1. strontium rhodium hydride (Sr2RhH5) (space group I4mm): ML-r2SCAN meta-GGA hole effective mass m_h* 1.3 m_0
2. Y5Li6Cs9B10O30 (space group P3m1): ML-r2SCAN meta-GGA hole effective mass m_h* 6 m_0
3. C6H20CuN10 (space group P-1): ML-r2SCAN+rVV10 hole effective mass m_h* 17 m_0
4. Ba5In2Se8 (space group Cm): ML-r2SCAN+rVV10 hole effective mass m_h* 1.8 m_0
5. H29C35N4Cl3O7 (space group C2): ML-r2SCAN+rVV10, averaged at 300 K ⟨m_h*⟩ 15 m_0
6. Mn3Be3AlV7CrO26 (space group R3): ML-r2SCAN+U hole effective mass m_h* 15 m_0
7. Ca2BiPaS6 (space group Fddd): ML-r2SCAN+rVV10 hole effective mass m_h* 1.1 m_0
8. Al3Ga5TeSe4S5 (space group P21/m): ML-r2SCAN+rVV10 hole effective mass m_h* 1.2 m_0
9. Ge2As2Se5 (space group P-3m1): ML-r2SCAN+rVV10 hole effective mass m_h* 0.30 m_0
10. Cs3Rb(SeO3)2 (space group P-3m1): ML-r2SCAN+rVV10 hole effective mass m_h* 6 m_0
11. PtEuSbO6 (space group P-31c): ML-r2SCAN meta-GGA hole effective mass m_h* 4 m_0
12. CuTmB5O10 (space group Ibam): ML-r2SCAN meta-GGA hole effective mass m_h* 10 m_0
13. C16H14ClAsO4 (space group P-1): ML-r2SCAN+rVV10 hole effective mass m_h* 11 m_0
14. RhCrTa2Ba4O12 (space group Fmm2): ML-r2SCAN+U hole effective mass m_h* 4 m_0
15. lithium nickel palladium oxide (Li2Ni2PdO6) (space group C2/m): ML-r2SCAN+U hole effective mass m_h* 3.2 m_0
16. La5Re2O12 (space group C2/m): ML-r2SCAN meta-GGA hole effective mass m_h* 8 m_0
17. strontium copper fluoride (SrCu2F8) (space group P-1): ML-r2SCAN meta-GGA hole effective mass m_h* 7 m_0
18. WO7N2 (space group Cm): ML-r2SCAN meta-GGA hole effective mass m_h* 5 m_0
19. Cd2InSbSe5 (space group Cmc21): ML-r2SCAN+rVV10 hole effective mass m_h* 0.7 m_0
20. GeRuS (space group P-1): ML-r2SCAN meta-GGA hole effective mass m_h* 0.8 m_0
21. Ba4MnIr2O10 (space group Cmc21): ML-r2SCAN meta-GGA hole effective mass m_h* 8 m_0
22. niobium bismuth oxide (NbBiO4) (space group Cm): ML-r2SCAN meta-GGA hole effective mass m_h* 1.9 m_0
23. Ag4I3Cl (space group I-42m): ML-r2SCAN+rVV10 hole effective mass m_h* 1.1 m_0
24. Os2Br3Cl3 (space group R-3): ML-r2SCAN+rVV10 hole effective mass m_h* 4 m_0
25. Mg4Fe4B3RuO16 (space group C2): ML-r2SCAN+U hole effective mass m_h* 11 m_0
26. thallium lead plutonium chloride (Tl2PbPuCl8) (space group P2/m): ML-r2SCAN+rVV10 hole effective mass m_h* 1.6 m_0
27. gold indium sulfide (AuIn5S8) (space group C2): ML-r2SCAN+rVV10 hole effective mass m_h* 1.2 m_0
28. ReWCaKO8 (space group I4_1/a): an ML model of a calculation of effective masses (r2SCAN on HSE06's structure, without spin-orbit coupling) ⟨m_h*⟩ 7 m_0
29. barium calcium oxide (Ba3Ca2O5) (space group P-3m1): ML-r2SCAN meta-GGA hole effective mass m_h* 1.7 m_0
30. AgLaPoS (space group R-3m): ML-r2SCAN+rVV10 hole effective mass m_h* 0.9 m_0
31. Ba3Ti2V2NiO12 (space group P-1): ML-r2SCAN+U hole effective mass m_h* 9 m_0
32. NaTeF5 (space group P1): ML-r2SCAN+rVV10 hole effective mass m_h* 6 m_0